Surrogate-model predictions for real and hypothetical materials (not simulated directly):

Calculations on MgPd₄O₉ (No. 166) with ML-r2SCAN yield an electron band mass of 1.52 m₀. With ML-r2SCAN+rVV10, we obtain for RbSr2Ca3ScCl14 (P-1) an electron band mass of 25.4 m₀. Calculations on KNiCo₃O₈ (No. 12) with ML-r2SCAN+U yield an electron band mass of 7.3 m₀. With ML-r2SCAN+rVV10, we obtain for C₂₀H₁₂MnN₈Pt (No. 2) an electron band mass of 4.4 m₀. Calculations on Rb₆PbBr₈ (No. 148) with ML-r2SCAN+rVV10 yield an electron band mass of 2.51 m₀. Calculations on C₈H₂CdCl₂O₄ (No. 14) with ML-r2SCAN+rVV10 yield an electron band mass of 5.5 m₀. With ML-r2SCAN, we obtain for SrScBS4 (P21/m) an electron band mass of 1.11 m₀. Calculations on C23H38N2O (C2) with ML-r2SCAN yield an electron band mass of 5.7 m₀.